1. InAs0.8125P0.1875/In0.4375Al0.5625As0.5P0.5 on GaSb(001): ML-HSE06 with spin–orbit coupling (remark: this method failed a lab check) conduction band discontinuity ΔE_c (positive if higher in In₀.₄₃₇₅Al₀.₅₆₂₅As₀.₅P₀.₅) 0.8 eV
2. InₓAl₁₋ₓSb (x = 0.1875)/InₓAl₁₋ₓSb (x = 0.5) heterojunction, pseudomorphic on In₀.₇₅Ga₀.₂₅Sb(001): ML-HSE06 with spin–orbit coupling (remark: this method failed a lab check) conduction band discontinuity ΔE_c (positive if higher in In₀.₅Al₀.₅Sb) -0.2 eV
3. AlₓGa₁₋ₓAs (x = 0.625)/AlAs₁₋ₓSbₓ (x = 0.125) heterojunction, pseudomorphic on InP(110): ML-HSE06 with spin–orbit coupling (remark: this method failed a lab check) conduction band discontinuity ΔE_c (positive if higher in AlAs₀.₈₇₅Sb₀.₁₂₅) 0.1 eV
4. AlSb/Al₀.₉₃₇₅Ga₀.₀₆₂₅As₀.₁₈₇₅Sb₀.₈₁₂₅ heterojunction, pseudomorphic on AlSb(001): ML-HSE06 with spin–orbit coupling (remark: this method failed a lab check) conduction band discontinuity ΔE_c (positive if higher in Al₀.₉₃₇₅Ga₀.₀₆₂₅As₀.₁₈₇₅Sb₀.₈₁₂₅) -0.2 eV
5. In0.125Ga0.875Sb/In0.6875Ga0.3125As0.4375Sb0.5625 on GaSb(001): ML-HSE06 with spin–orbit coupling (remark: this method failed a lab check) conduction band discontinuity ΔE_c (positive if higher in In₀.₆₈₇₅Ga₀.₃₁₂₅As₀.₄₃₇₅Sb₀.₅₆₂₅) -0.5 eV
6. AlAs₁₋ₓPₓ (x = 0.1875)/Si₀.₄₃₇₅Ge₀.₅Sn₀.₀₆₂₅ heterojunction, pseudomorphic on GaAs(110): ML-HSE06 with spin–orbit coupling (remark: this method failed a lab check) conduction band discontinuity ΔE_c (positive if higher in Si₀.₄₃₇₅Ge₀.₅Sn₀.₀₆₂₅) 0.0 eV
7. Hg₀.₀₆₂₅Zn₀.₇₅Cd₀.₁₈₇₅Se/GaAs heterojunction, pseudomorphic on GaAs(001): ML-HSE06 with spin–orbit coupling (remark: this method failed a lab check) conduction band discontinuity ΔE_c (positive if higher in GaAs) 0.2 eV
8. In0.8125Ga0.1875As0.6875Sb0.3125/Zn0.0625Cd0.3125Mg0.625Se on In0.625Ga0.375P(001): ML-HSE06 with spin–orbit coupling (remark: this method failed a lab check) conduction band discontinuity ΔE_c (positive if higher in Zn₀.₀₆₂₅Cd₀.₃₁₂₅Mg₀.₆₂₅Se) 0.5 eV
9. AlAs/In₀.₂₅Al₀.₂₅Ga₀.₅As heterojunction, pseudomorphic on In₀.₃₇₅Al₀.₆₂₅Sb(001): ML-HSE06 with spin–orbit coupling (remark: this method failed a lab check) conduction band discontinuity ΔE_c (positive if higher in In₀.₂₅Al₀.₂₅Ga₀.₅As) -0.4 eV
10. In₀.₃₁₂₅Ga₀.₆₈₇₅As₀.₁₈₇₅Sb₀.₈₁₂₅/InAs heterojunction, pseudomorphic on GaAs(001): ML-HSE06 with spin–orbit coupling (remark: this method failed a lab check) conduction band discontinuity ΔE_c (positive if higher in InAs) -0.6 eV
11. ZnₓCd₁₋ₓS (x = 0.25)/Si₁₋ₓGeₓ (x = 0.40625) heterojunction, pseudomorphic on Si(001): ML-HSE06 with spin–orbit coupling (remark: this method failed a lab check) conduction band discontinuity ΔE_c (positive if higher in Si₀.₅₉₃₇₅Ge₀.₄₀₆₂₅) 0.3 eV
12. GaAs₁₋ₓPₓ (x = 0.75)/In₀.₃₁₂₅Al₀.₆₈₇₅As₀.₃₇₅P₀.₆₂₅ heterojunction, pseudomorphic on GaAs(001): ML-HSE06 with spin–orbit coupling (remark: this method failed a lab check) conduction band discontinuity ΔE_c (positive if higher in In₀.₃₁₂₅Al₀.₆₈₇₅As₀.₃₇₅P₀.₆₂₅) 0.0 eV